A fitted model's guesses for materials that may not exist (not calculations)

ML-r2SCAN run on Ge5S6 (space group C2/m) finished: shear modulus = 19 GPa
ML-r2SCAN+rVV10 with HSE06 band edges run on KRbBa2Sb2 (space group P63/mmc), Ba vacancy, in the growth that favours it most (remark: further charges may be stable) finished: formation energy with Fermi level in mid gap = 1.4 eV
ML-r2SCAN+rVV10 with HSE06 band edges run on orthorhombic InOF (101) contacted by hexagonal Be (10-10) (remark: this method failed a lab check) finished: electron barrier = -0.3 eV
ML-r2SCAN+rVV10 run on AgHg2GaTe4(001) slab (space group I-42m) finished: ionization potential = 5.2 eV
ML-r2SCAN run on solid solution of tin in copper at a temperature of 400 K finished: free energy of segregation to grain boundaries = -0.6 eV
ML-r2SCAN run on BaPdTeO6 (space group P312) finished: electronic permittivity = 4.4
ML-HSE06 run on Ga2AsP (space group R3m), Sn_Ga (remark: further charges may be stable) finished: transition level above valence band (+1/0) = 1.8 eV
ML-r2SCAN+rVV10 with HSE06 band edges run on P-3m1 MgCl2(0001) on P3121 GaPO4(10-10) finished: valence offset (film less substrate) = 1.7 eV
ML-r2SCAN+rVV10 run on aluminum zirconium oxynitride glass (Zr/(Al+Zr) = 0.37, N/(N+O) = 0.28) (remark: a learned potential made the glass) finished: density = 4.2 g/cm³
ML-HSE06 run on Sr5CoO6(111) slab (space group C2/m), from the bulk band edges finished: ionization potential = 4.0 eV
ML-r2SCAN run on AlIn21Ga7Co3Te48(110) slab (space group P-1) finished: ionization potential = 5.2 eV
ML-r2SCAN+rVV10 with HSE06 band edges run on Y (0001) contact to 1L-GaTe (remark: this method failed a lab check) finished: electron barrier = 1.0 eV
ML-HSE06 on a learned potential's paths run on YFeSc2O6 (space group Ibca), O diffusing interstitially, ion charge: -2, path: the easiest finished: migration barrier = 1.0 eV
ML-r2SCAN run on solid solution of iodine in aluminum at a temperature of 850 K finished: free energy of segregation to grain boundaries = -1.8 eV
ML-r2SCAN+rVV10 run on P0.28Al0.27Si0.26Ca0.19O1.81 glass (remark: a learned potential made the glass) finished: Young's modulus = 67 GPa
an ML model of a learned potential run on Te0.79Ga0.13Si0.08 glass finished: density = 5.2 g/cm³